Estimates for ideal, clean interfaces

1. Cu3Au-type VIr3(110)/cubic lanthanum nitride (100): ML-r2SCAN+rVV10 (remark: this method failed a lab check: work of separation) work of separation 3.32 J/m²
2. P63/mmc K3P(10-10) on P-3m1 Ba5Nb4O15(0001): ML-r2SCAN+rVV10 work of separation 1 J/m²
3. full-Heusler Co2MnSn(111)/hexagonal barium nickelate (10-10): ML-r2SCAN+rVV10 (remark: this method failed a lab check: work of separation) work of separation 2.14 J/m²
4. cubic zirconium nitride (100)/orthorhombic hafnium monosilicide (110): ML-r2SCAN+rVV10 work of separation 1.93 J/m²
5. cubic ytterbium(100)/orthorhombic iron diselenide (101): ML-r2SCAN+rVV10 (remark: this method failed a lab check: work of separation) work of separation 2.01 J/m²
6. calcium(001) bonded to gallium oxide (0001) (corundum structure): ML-r2SCAN+rVV10 (remark: this method failed a lab check: a work of adhesion's change between two substrates) work of separation 2.65 J/m²
7. rhombohedral Bi2GeTe4(0001)/rhombohedral KErTe2(0001): ML-r2SCAN+rVV10 work of separation 0.29 J/m²
8. Fm-3m Pt(100) on P6/mmm YGa2(10-11): ML-r2SCAN+rVV10 work of separation 4.54 J/m²
9. orthorhombic nickel ferrite (100) [spinel (110)]/half-Heusler LiAlSi(110): ML-r2SCAN+rVV10 work of separation 2.39 J/m²
10. L12 ThRh3(100)/D0a Cu3Al(001): ML-r2SCAN+rVV10 work of separation 4.09 J/m²
11. cubic tantalum carbide (100)/orthorhombic red lead (100): ML-r2SCAN+rVV10 (remark: this method failed a lab check: work of separation) work of separation 2.33 J/m²
12. Fm-3m CoSi2(110) on Pnma CaTiO3(001): ML-r2SCAN+rVV10 (remark: this method failed a lab check: work of separation) work of separation 1.82 J/m²
13. cubic TmMg(100)/tetragonal ditantalum boride (001): ML-r2SCAN+rVV10 work of separation 3.51 J/m²
14. P63/mmc Ti(10-11) on Pm-3m YPd3(110): ML-r2SCAN+rVV10 work of separation 4.46 J/m²
15. nickel(001) bonded to zirconia(111) (baddeleyite structure): ML-r2SCAN+rVV10 (remark: this method failed a lab check: a work of adhesion's change between two substrates) work of separation 1.57 J/m²
16. cubic YPd3(111)/trigonal erbium oxyselenide (0001): ML-r2SCAN+rVV10 (remark: this method failed a lab check: work of separation) work of separation 1.51 J/m²
17. cubic erbium antimonide (100)/orthorhombic copper zinc silicon sulfide (010): ML-r2SCAN+rVV10 (remark: this method failed a lab check: work of separation) work of separation 0.59 J/m²
18. C2/m MgV2O6(001) on Pnma BaH2(011): ML-r2SCAN+rVV10 work of separation 1.02 J/m²
19. iridium(111) bonded to MoN-ended molybdenum mononitride (11−20) (δ-MoN structure): ML-r2SCAN+rVV10 (remark: this method has passed no lab check, and failed one on pairs that react) work of separation 4.18 J/m²
20. tetragonal krypton difluoride (112)/tetragonal lead tetrafluoride (001): ML-r2SCAN+rVV10 work of separation 0.24 J/m²
21. rhombohedral KPrO2(0001)/orthorhombic InSbS3(001): ML-r2SCAN+rVV10 work of separation 0.56 J/m²
22. orthorhombic AuSn4(010)/cubic ScPtSb(110): ML-r2SCAN+rVV10 (remark: this method failed a lab check: work of separation) work of separation 1.38 J/m²
23. cubic beryllium selenide (110)/cubic lanthanum phosphide (100): ML-r2SCAN+rVV10 work of separation 0.44 J/m²
24. cubic ZrIr3(100)/cubic indium arsenide (100): ML-r2SCAN+rVV10 (remark: this method failed a lab check: work of separation) work of separation 3.28 J/m²